However they are worded, all statements below give machine-learned estimates of the named method's results, not calculations or measurements. Some random noise has been added.

Note on the Au(111)/tungsten carbide-type MoC(10-10) boundary decorated with an amount of B equivalent to 0.42 ML (remark: this method has passed no lab check, and failed one on pairs that react): interfacial work of separation with ML-predicted r2SCAN+rVV10 is about 1.68 J/m2.
Checked the ML-predicted r2SCAN relaxed film-substrate work of separation for the Bi(0001)/bixbyite-type Sc2O3(110) interface with Zr at a coverage of 2.12 ML (remark: not checked against measurements) and got 1.7 J/m².
The table lists the ML-predicted r2SCAN work of separation for Ag(001) on anti-rutile-type Ti2N(101) with Mn impurities at 5.3e14 cm⁻² where the two meet (remark: not checked against measurements) as 2.6 J/m2.
Using ML-predicted r2SCAN, we find that the work of separation for the Rh(111)/Si-ended La2SiO5(010) (X1 oxyorthosilicate structure) stack with 4.8 atoms of N per square nanometre between the layers (remark: not checked against measurements) is about 0.64 J/m².
The short answer is that the ML-predicted r2SCAN+rVV10 relaxed separation work for the Au(111)/SrO(001) (rock salt structure) boundary decorated with a sheet density of 2.3e14 F atoms per cm² (remark: this method failed a lab check: a work of adhesion's change between two substrates) is about 0.85 J/m².
For a film of TiAl(101) on Ta2C(01-12) (anti-CdI2 structure) with 12.4 atoms of C per square nanometre at the interface (remark: not checked against measurements), the ML-predicted r2SCAN relaxed separation work (lower of the values for leaving the impurity on the film or on the substrate) is about 3.0 J/m2.
Evaluating the relaxed separation energy per unit area for the Au(111)/CuAl2-type Ta2Si(112) junction incorporating B at a dose of 6.9e14 cm^-2 (remark: not checked against measurements) with ML-predicted r2SCAN gives 2.3 J/m².
With the ML-predicted r2SCAN+rVV10 functional, the work of separation (relaxed separated slabs minus the joined interface, per unit area, with the impurity on its preferred side) for an interface holding N at 0.54 monolayer coverage between Cu(001) and ZrN(001) (rock salt structure) (remark: this method has passed no lab check, and failed one on pairs that react) works out to 2.41 J/m².
With the ML-predicted r2SCAN+rVV10 functional, the interfacial work of separation for an overlayer of Re(0001) on wurtzite-type AlN(11-20) with 7.5 atoms/nm² of O at the buried interface (remark: this method failed its lab check) works out to 1.5 J/m2.
If you need the relaxed adhesion energy (work per area to split the interface, minimized over which surface keeps the impurity) for MgF2(110) (rutile structure) covered first with B at an areal density of 7.1 nm^-2 and then with Ag(001) (remark: not checked against measurements), ML-predicted r2SCAN gives 0.17 J/m².
Question: For an overlayer of Ag(001) on TiSi2(111) (C49 structure) with F at an areal density of 12.6 nm^-2 at the buried interface (remark: not checked against measurements), what is the work of adhesion (energy per area to part the interface into relaxed surfaces, leaving the impurity where the energy is lower) in ML-predicted r2SCAN? Answer: 0.4 J/m2.
Going by ML-predicted r2SCAN+rVV10, the interfacial work of separation (both surfaces relaxed, impurity retained by the one that binds it more strongly) for the Cu(111)/Zr-ended ZrB2(0001) (aluminium diboride structure) stack with 8.2e14 atoms/cm² of C between the layers (remark: this method has passed no lab check, and failed one on pairs that react) should be 4.2 J/m2.
Method: ML-predicted r2SCAN; property: relaxed work of separation (impurity left on the energetically preferred surface); structure: Rh(111) in contact with calcite-type CaCO3(10-14) across an interface containing C at 11.2 atoms per nm² (remark: not checked against measurements); value: 0.02 J/m².
For Cu(001) bonded to wurtzite-type ZnO(10-10) with N at a dose of 8.0e14 cm^-2 in between (remark: not checked against measurements), the relaxed work of separation (cost per unit area of detaching the film, with the impurity on the more favourable face) expected from ML-predicted r2SCAN is 0.0 J/m².
In this work, the relaxed separation work for an interface holding 1/2 ML of H between Ta(110) and M′-fergusonite-type YTaO4(010) (remark: not checked against measurements) at the ML-predicted r2SCAN level is about 0.8 J/m².
Using ML-predicted r2SCAN+rVV10, we find that the relaxed separation work (lower of the values for leaving the impurity on the film or on the substrate) for the Ag(111)/Fe2P-type Pd2Si(10-11) boundary decorated with a sheet density of 8.2e14 B atoms per cm² (remark: this method has passed no lab check, and failed one on pairs that react) is 1.67 J/m².
For the work of separation for the Ga(010)/W2C(111) (ζ-Fe2N structure) stack with 6.8 S atoms per square nanometre between the layers (remark: this method has passed no lab check, and failed one on pairs that react), the ML-predicted r2SCAN+rVV10 value is 1.23 J/m².
Here the relaxed adhesion energy (work per area to split the interface, minimized over which surface keeps the impurity) for Pb(111) on Ta-ended 211 MAX-type Ta2AlC(0001) with a sheet density of 1.2e15 F atoms per cm² trapped beneath the film (remark: not checked against measurements) is given by ML-predicted r2SCAN as 0.09 J/m².
